At the ML-r2SCAN+rVV10 level, C10H14O3 (space group P21, monoclinic) shows a hole eff. mass of 10.3 m_0. At the ML-r2SCAN+U level, Ga3Ta7O19 (space group P21/m) shows a predicted E_g of 1.52 eV.